Formula; Method; Remark; Result
tetragonal CuInS2 (101) with a cubic SrTe (100) overlayer, fit 2; ML-r2SCAN+rVV10 with HSE06 band edges; -; valence band discontinuity ΔE_v (positive if higher in SrTe) 0.12 eV
tetragonal Cu2ZnSiTe4 (001) with a perovskite GdScO3 (100) overlayer; ML-r2SCAN+rVV10 with HSE06 band edges; 4f levels left out; valence band discontinuity ΔE_v (positive if higher in GdScO3) -2.96 eV
cubic Si (111) with a rhombohedral NaHoS2 (0001) overlayer, fit 2; ML-r2SCAN+rVV10 with HSE06 band edges; 4f levels left out; valence band discontinuity ΔE_v (positive if higher in NaHoS2) -0.03 eV
trigonal Te (10-10) with an anti-Ruddlesden-Popper Ca4P2O (101) overlayer; ML-r2SCAN+rVV10 with HSE06 band edges; -; valence band discontinuity ΔE_v (positive if higher in Ca4P2O) -0.52 eV
F-43m InAs(110) on Pnma YF3(010); ML-r2SCAN+rVV10 with HSE06 band edges; -; valence band discontinuity ΔE_v (positive if higher in InAs) 5.79 eV
trigonal BaSb2O6 (10-11) with a cubic SrO (100) overlayer; ML-r2SCAN+rVV10 with HSE06 band edges; -; valence band discontinuity ΔE_v (positive if higher in SrO) 1.72 eV
cubic CdTe (110) with a hexagonal Ba4Ta2O9 (0001) overlayer; ML-r2SCAN+rVV10 with HSE06 band edges; -; valence band discontinuity ΔE_v (positive if higher in Ba4Ta2O9) -1.12 eV
tetragonal ZnSnAs2 (110) with a cubic CdTe (100) overlayer; ML-r2SCAN+rVV10 with HSE06 band edges; -; valence band discontinuity ΔE_v (positive if higher in CdTe) -0.33 eV
cubic FeSi (100) with a cubic BaF2 (111) overlayer; ML-r2SCAN+rVV10 with HSE06 band edges; -; valence band discontinuity ΔE_v (positive if higher in BaF2) -5.24 eV
antifluorite Na2Te (110) with a tetragonal Ca4As2O (001) overlayer; ML-r2SCAN+rVV10 with HSE06 band edges; -; valence band discontinuity ΔE_v (positive if higher in Ca4As2O) 1.13 eV
tetragonal PtS (100) with a rhombohedral YOF (0001) overlayer; ML-r2SCAN+rVV10 with HSE06 band edges; -; valence band discontinuity ΔE_v (positive if higher in YOF) -2.82 eV
rhombohedral Ga2O3 (0001) with a rhombohedral GaF3 (0001) overlayer; ML-r2SCAN+rVV10 with HSE06 band edges; -; valence band discontinuity ΔE_v (positive if higher in GaF3) -2.92 eV
cubic K2Pt (110) with an orthorhombic ZnSiN2 (010) overlayer; ML-r2SCAN+rVV10 with HSE06 band edges; -; valence band discontinuity ΔE_v (positive if higher in ZnSiN2) -1.05 eV
cubic BaF2 (111) with a cubic C (111) overlayer; ML-r2SCAN+rVV10 with HSE06 band edges; -; valence band discontinuity ΔE_v (positive if higher in C) 3.01 eV
I4/mmm CaO2(001) on Cmce KO(111); ML-r2SCAN+rVV10 with HSE06 band edges; -; valence band discontinuity ΔE_v (positive if higher in CaO2) -2.46 eV
pyrochlore La2Zr2O7 (110) with an orthorhombic CaZrO3 (001) overlayer; ML-r2SCAN+rVV10 with HSE06 band edges; -; valence band discontinuity ΔE_v (positive if higher in CaZrO3) -0.30 eV
rhombohedral Al4C3 (0001) with a cubic AlP (110) overlayer; ML-r2SCAN+rVV10 with HSE06 band edges; -; valence band discontinuity ΔE_v (positive if higher in AlP) -0.67 eV
cubic Ag2O (110) with a cubic CdTe (110) overlayer; ML-r2SCAN+rVV10 with HSE06 band edges; -; valence band discontinuity ΔE_v (positive if higher in CdTe) 0.27 eV
F-43m ZnS(100) on P63mc Ga4GeC4(10-10); ML-r2SCAN+rVV10 with HSE06 band edges; -; valence band discontinuity ΔE_v (positive if higher in ZnS) -1.03 eV
trigonal SiO2 (10-10) with a half-Heusler ThNiSn (110) overlayer; ML-r2SCAN+rVV10 with HSE06 band edges; -; valence band discontinuity ΔE_v (positive if higher in ThNiSn) 4.48 eV
kesterite Cu2ZnSnS4 (100) with an antifluorite K2S (111) overlayer; ML-r2SCAN+rVV10 with HSE06 band edges; -; valence band discontinuity ΔE_v (positive if higher in K2S) 0.76 eV
F-43m ZnS(110) on I41/amd HfSiO4(100); ML-r2SCAN+rVV10 with HSE06 band edges; -; valence band discontinuity ΔE_v (positive if higher in ZnS) 2.77 eV
orthorhombic BaGeO3 (001) with a monoclinic Al2O3 (100) overlayer; ML-r2SCAN+rVV10 with HSE06 band edges; -; valence band discontinuity ΔE_v (positive if higher in Al2O3) 0.65 eV
cubic Li2S (110) with an orthorhombic ZnGeN2 (010) overlayer; ML-r2SCAN+rVV10 with HSE06 band edges; -; valence band discontinuity ΔE_v (positive if higher in ZnGeN2) 0.06 eV
F-43m BAs(110) on Ia-3 Y2O3(110); ML-r2SCAN+rVV10 with HSE06 band edges; -; valence band discontinuity ΔE_v (positive if higher in BAs) 3.26 eV
trigonal CuScS2 (11-20) with a cubic ScNiSb (110) overlayer; ML-r2SCAN+rVV10 with HSE06 band edges; -; valence band discontinuity ΔE_v (positive if higher in ScNiSb) 1.05 eV
tetragonal Ba2OTe (001) with a monoclinic Gd3BiO3 (20-1) overlayer; ML-r2SCAN+rVV10 with HSE06 band edges; 4f levels left out; valence band discontinuity ΔE_v (positive if higher in Gd3BiO3) 2.58 eV
orthorhombic Rb2ZnCl4 (001) with a tetragonal InGaP2 (100) [zincblende (110)] overlayer; ML-r2SCAN+rVV10 with HSE06 band edges; -; valence band discontinuity ΔE_v (positive if higher in InGaP2) 3.11 eV
orthorhombic Sb2Se3 (100) with a scheelite-type ZrGeO4 (001) overlayer; ML-r2SCAN+rVV10 with HSE06 band edges; -; valence band discontinuity ΔE_v (positive if higher in ZrGeO4) -3.01 eV
F-43m CdSe(110) on Pnma Sb2S3(100); ML-r2SCAN+rVV10 with HSE06 band edges; -; valence band discontinuity ΔE_v (positive if higher in CdSe) 0.07 eV
rhombohedral NaYS2 (0001) with a corundum-type Mg4Nb2O9 (0001) overlayer; ML-r2SCAN+rVV10 with HSE06 band edges; -; valence band discontinuity ΔE_v (positive if higher in Mg4Nb2O9) -1.36 eV
hexagonal MoTe2 (0001) with a rock-salt LiF (100) overlayer; ML-r2SCAN+rVV10 with HSE06 band edges; -; valence band discontinuity ΔE_v (positive if higher in LiF) -4.39 eV